Surrogate-model predictions

According to ML-predicted r²SCAN+rVV10, the ScB12(111)/ThSe2(001) interface (remark: this method failed a lab check: work of separation) has a work of separation of 1.7 J m-2.
According to ML-predicted r²SCAN+rVV10, P63/mmc Ti2GaC(0001) on Pm-3m TmTl(111) has a work of separation of 3 J m-2.
At the ML-predicted r²SCAN+rVV10 level, the PaN(111)/WTe2(001) interface shows a work of separation of 2 J m-2.
According to ML-predicted r²SCAN+rVV10, the Mo(110)/AgI(110) interface (remark: this method failed a lab check: work of separation) has a work of separation of 1.5 J m-2.
According to ML-predicted r²SCAN+rVV10, P63/mmc Hf(0001) on P6/mmm NbAu2(11-20) has a work of separation of 4.4 J m-2.
At the ML-predicted r²SCAN+rVV10 level, the TaC(100)/WSi2(110) interface shows a work of separation of 2.7 J m-2.
According to ML-predicted r²SCAN+rVV10, Pm-3n Mo3Si(111) on P63/mmc Na3As(0001) (remark: this method failed a lab check: work of separation) has a work of separation of 1.5 J m-2.
At the ML-predicted r²SCAN+rVV10 level, the GdScO3(100)/Bi2In4S9(001) interface shows a work of separation of 1.1 J m-2.
At the ML-predicted r²SCAN+rVV10 level, the Cs2HgO2(110)/tetragonal GeO2(110) interface shows a work of separation of 0.6 J m-2.
At the ML-predicted r²SCAN+rVV10 level, the NiAs(10-11)/LaYO3(001) interface (remark: this method failed a lab check: work of separation) shows a work of separation of 1.4 J m-2.
According to ML-predicted r²SCAN+rVV10, P4/mcc NbTe4(111) on Im-3m Nb(110) has a work of separation of 2.6 J m-2.
According to ML-predicted r²SCAN+rVV10, the TaNi3(010)/MoP(10-11) interface has a work of separation of 4.6 J m-2.
According to ML-predicted r²SCAN+rVV10, P-31m Ta2N(0001) on Fm-3m Ni(111) has a work of separation of 5.7 J m-2.
At the ML-predicted r²SCAN+rVV10 level, the Hf2S(0001)/CrN(100) interface (remark: this method failed a lab check: work of separation) shows a work of separation of 3.2 J m-2.
According to ML-predicted r²SCAN+rVV10, I-4 Cu2ZnSnS4(100) on Cmc21 Ca3Ti2O7(100) has a work of separation of 0.3 J m-2.
At the ML-predicted r²SCAN+rVV10 level, the MgTe2O5(010)/InSe(0001) [P63/mmc] interface shows a work of separation of 0.2 J m-2.